Estimates, from a fitted model

For each compound: ML-estimated volume per atom [Å^3]; ML-estimated incompressibility [GPa]; ML-estimated Debye temperature [K]
Ag2C4P2O7BrH10 (No. 2) is 11.2 18.6 246
HoGa9Fe4Ge6 is 15.9 108 367
BaAl6As2H2O6 is 15.0 70 439
Mo4.8H20S1.2Cl14O9 is 14.9 16.0 232
CsSmGeSe3 is 32 24.2 165
HgWF6 is 15.9 19.6 151
Ba3W2 is 38 22.4 118
HfCu2SiC3 is 11.7 160 407
Rb3CdGeF9 is 16.5 36.4 255
Cs3Ta2Ag3S8 is 29 17.2 147
LaAl7Cu3 (No. 167) is 16.6 96 461
Y4PClSe8 is 24 54 235
Cs2Pd3Se4 is 29 19.6 126
CsC6O8P2H14I3 is 14.2 10.8 197
Mn3As2H24N8O8 (No. 2) is 9.2 27.1 353
Ba2SiSe2S2 is 28 34.7 206